1. amorphous Mg<sub>26</sub>Si<sub>18.1</sub>O<sub>43.6</sub>N<sub>12.3</sub>: ML-r²SCAN (remark: a learned potential made the glass) energy of formation (E<sub>form</sub>) -2.48 eV atom⁻¹
2. amorphous Al<sub>23.3</sub>Si<sub>16.2</sub>O<sub>47.2</sub>N<sub>13.3</sub>: ML-r²SCAN (remark: a learned potential made the glass) energy of formation (E<sub>form</sub>) -2.56 eV atom⁻¹
3. amorphous Si<sub>26.8</sub>Sr<sub>7</sub>Y<sub>2.9</sub>O<sub>60.2</sub>N<sub>3.2</sub>: ML-r²SCAN (remark: a learned potential made the glass) energy of formation (E<sub>form</sub>) -2.96 eV atom⁻¹
4. amorphous germanium-arsenic-tellurium (26 at.% Ge, 9 at.% As and 65 at.% Te): ML-r2SCAN+D3 (remark: a learned potential made the glass) energy of formation (E<sub>form</sub>) 0.07 eV atom⁻¹
5. amorphous Si<sub>13.4</sub>Sr<sub>12.2</sub>Al<sub>11</sub>Mg<sub>4.1</sub>O<sub>59.4</sub>: ML-r²SCAN (remark: a learned potential made the glass) energy of formation (E<sub>form</sub>) -3.14 eV atom⁻¹
6. a-Si0.85La0.09Al0.06O1.93: ML-r²SCAN (remark: a learned potential made the glass) energy of formation (E<sub>form</sub>) -3.00 eV atom⁻¹
7. amorphous Ti41Sc34Ta13Si12 oxide: ML-r²SCAN (remark: a learned potential made the glass) energy of formation (E<sub>form</sub>) -3.10 eV atom⁻¹
8. amorphous Si<sub>34.5</sub>Sc<sub>2.6</sub>O<sub>42.8</sub>N<sub>20.1</sub>: ML-r²SCAN (remark: a learned potential made the glass) energy of formation (E<sub>form</sub>) -2.26 eV atom⁻¹
9. amorphous arsenic-tellurium-sulfur (3 at.% As, 17 at.% Te and 80 at.% S): ML-r2SCAN+D3 (remark: a learned potential made the glass) energy of formation (E<sub>form</sub>) 0.08 eV atom⁻¹
10. amorphous Si<sub>30.8</sub>Ta<sub>5.4</sub>O<sub>40.8</sub>N<sub>22.9</sub>: ML-r²SCAN (remark: a learned potential made the glass) energy of formation (E<sub>form</sub>) -2.13 eV atom⁻¹
11. amorphous La61Ta39 oxide: ML-r²SCAN (remark: a learned potential made the glass) energy of formation (E<sub>form</sub>) -3.33 eV atom⁻¹
12. amorphous germanium-silicon-sulfur (19 at.% Ge, 6 at.% Si and 75 at.% S): ML-r2SCAN+D3 (remark: a learned potential made the glass) energy of formation (E<sub>form</sub>) -0.25 eV atom⁻¹